Q: What does ML-r2SCAN+rVV10 give for bilayer MgCl2 (remark: this method failed a lab check)?
A: The work of adhesion (Wad) is 0.168 J/m^2.